Predictions of a model fitted to DFT for known or invented materials (not first-principles results).

Calculations on magnesium selenide(10-10) surface (P6_3mc, no. 186) with an ML model of the study of adsorption in HSE06+D4 (starting from r2SCAN's structures) yield an adsorption energy of H by HSE06+D4 of 1.85 eV.